Machine-learning estimates, not calculations

We ran estimated HSE06 on one Ti atom in place of a host La atom directly beside B on the La sublattice in hexagonal La2O3 and found that its binding energy, neutral complex from neutral partners is 0.4 eV.

When a vacancy of Hf next to interstitial O in polar orthorhombic HfO2 in Pca21 is calculated with ML-estimated HSE06, the pair binding energy for a Fermi level at the host's own trapped hole's level is 2.52 eV.

We ran estimated HSE06 on one S atom in place of a host Si atom directly beside Cr at an interstitial site in silicon and found that its charge-neutral pair binding energy is 1.4 eV.

When Se replacing a N atom next to Y at a Ga site in α-GaN is calculated with ML-estimated HSE06, the defect-pair binding energy for Se_N(+1) + Y_Ga(0) → Se_N–Y_Ga(+1) is -0.18 eV.

We ran surrogate HSE06 on the nearest-neighbour pair of an extra Cr atom between lattice sites and Mg occupying one C site in 4H-SiC in P63mc and found that its binding energy (positive if they attract) (between neutral defects) is 3.61 eV.

When interstitial Cl next to interstitial O in c-BN is calculated with ML-estimated HSE06, the fixed-charge binding energy for Cl_i(+1) + O_i(0) → Cl_i–O_i(+1) is 1.22 eV.

When the Y_Si-Zr_Si complex in quartz (SiO2) in P3221 is calculated with ML-HSE06, the binding energy (Fermi level at the valence band's top) is 0.59 eV.

When Ba on Zr's site next to Cl on O's site in monoclinic ZrO2 is calculated with ML-HSE06, the binding energy (attraction positive) for Ba_Zr(-2) + Cl_O(0) → Ba_Zr–Cl_O(-2) is 0.89 eV.

We ran ML-estimated HSE06 on a calcium atom occupying a gallium site next to an extra, interstitial hydrogen atom in zinc-blende GaP and found that its binding energy (positive if they attract) (between neutral defects) is 2.63 eV.

We ran estimated HSE06 on the first-neighbour pair formed by substitutional N on the S site and a single Hf atom replacing Zn in zinc-blende ZnS in F-43m and found that its neutral complex dissociation energy is 3.26 eV.

When substitutional Te on the N sublattice next to interstitial C in wurtzite AlN is calculated with estimated HSE06, the binding energy of the pair in charge state 0 is 1.41 eV.

We ran ML-HSE06 on a Cl interstitial beside a F_O substitution in bixbyite Sc2O3 and found that its reaction energy gain for F_O(+1) + Cl_i(+2) → F_O–Cl_i(+3) is -0.31 eV.